Machine-learning estimates, not calculations

[estimated HSE06] monoclinic ZrO2 (space group P21/c), Li on Zr's site next to Sn on Zr's site (remark: shallow levels aren't counted): E(+/0) - E_VBM = 0.75 eV
[ML-HSE06] zircon (ZrSiO₄), (P_O–Beᵢ) defect complex: Eb (P_O⁻ + Beᵢ⁰ → (P_O-Beᵢ)⁻, > 0 is attractive) = 0.55 eV
[ML-predicted HSE06] 3C-SiC (space group F-43m), Al on Si's site next to As on C's site: Eb (Al_Si⁻ + As_C⁺ → (Al_Si-As_C)⁰, > 0 is attractive) = 0.56 eV
[ML-HSE06] β-silicon nitride, (Sr_Si–V_Si) defect complex: Eb (Fermi level at the valence band maximum, > 0 is attractive) = 3.8 eV
[estimated HSE06] cubic diamond (carbon), (O_C–Cᵢ) defect complex: Eb (O_C⁻ + Cᵢ⁻ → (O_C-Cᵢ)²⁻, > 0 is attractive) = 4.83 eV
[ML-HSE06] m-hafnium oxide, (Ba_Hf–Hf_O) defect complex (remark: shallow levels aren't counted): E_CBM - E(2+/0) = 2.01 eV
[ML-predicted HSE06] beta-gallium oxide (space group C2/m), (Feᵢ–Niᵢ) defect complex: Eb (Feᵢ⁺ + Niᵢ⁺ → (Feᵢ-Niᵢ)²⁺, > 0 is attractive) = -0.21 eV
[estimated HSE06] aluminum nitride, (Fe_Al–Te_N) defect complex: Eb (Fe_Al⁻ + Te_N⁰ → (Fe_Al-Te_N)⁻, > 0 is attractive) = 1.27 eV
[surrogate HSE06] HfZrO4 (space group Pc), Be on Hf's site next to Y on Hf's site, an ordered alloy: Eb (Be_Hf⁺ + Y_Hf⁰ → (Be_Hf-Y_Hf)⁺, > 0 is attractive) = 1.33 eV
[ML-HSE06] IGZO (space group P2/m), (Ga_Zn–Mg_Ga) defect complex, ordered alloy structure: Eb (neutral defects, > 0 is attractive) = 3 eV
[ML-estimated r2SCAN] rock-salt tantalum carbide (space group Fm3̄m), diffusion of C-site Zn via C vacancies: migration barrier = 3.97 eV
[ML-estimated HSE06] bulk 2H-molybdenum disulfide (space group P6₃/mmc), He diffusing interstitially, +2 charge state: migration barrier = 0.89 eV
[surrogate HSE06] gallium nitride, (Sr_Ga–V_Ga) defect complex (remark: shallow levels aren't counted): E_CBM - E(-/2-) = 0.95 eV
[ML-HSE06] aluminum arsenide, Pd diffusing interstitially, +1 charge state: migration barrier = 0.34 eV
[surrogate HSE06] zinc-blende Si₀.₅Ge₀.₅, (B_Ge–Y_Si) defect complex, ordered alloy structure: Eb (neutral defects, > 0 is attractive) = 0.91 eV
[ML-predicted HSE06] α-quartz silica (space group P3₂21), (Al_Si–N_O) defect complex: Eb (Fermi level at the conduction band minimum, > 0 is attractive) = -1.78 eV
[ML-estimated HSE06] 2H-tungsten diselenide (space group P6₃/mmc), Sr-on-W substitution next to interstitial vanadium (remark: shallow levels aren't counted): E(-/2-) - E_VBM = 1.33 eV
[ML-estimated HSE06] θ-alumina, (W_Al–Nᵢ) defect complex: Eb (W_Al³⁺ + Nᵢ⁺ → (W_Al-Nᵢ)⁴⁺, > 0 is attractive) = -1.76 eV
[ML-predicted HSE06] CuAu-I ordered In₀.₅Ga₀.₅As (space group P4̄m2), (Si_Ga–Zn_In) defect complex, ordered alloy structure: Eb (neutral defects, > 0 is attractive) = 0.91 eV
[estimated HSE06] rutile germanium dioxide (space group P4₂/mnm), (K_Ge–Ta_Ge) defect complex (remark: shallow levels aren't counted): acceptor ionization energy (0/-) = 1.27 eV
[estimated r2SCAN] C54 titanium disilicide (space group Fddd), diffusion of Ti-site Re via Ti vacancies: migration barrier = 4.71 eV
[ML-predicted r2SCAN] orthorhombic yttrium fluoride (space group Pnma), Sn diffusing interstitially, +4 charge state: migration barrier = 2.18 eV
[ML-predicted HSE06] BN (space group F-43m), interstitial Li next to interstitial O: Eb (Liᵢ⁺ + Oᵢ⁰ → (Liᵢ-Oᵢ)⁺, > 0 is attractive) = 0.91 eV
[ML-predicted HSE06] zinc oxide, (Mg_Zn–N_O) defect complex: Eb (neutral defects, > 0 is attractive) = 0.01 eV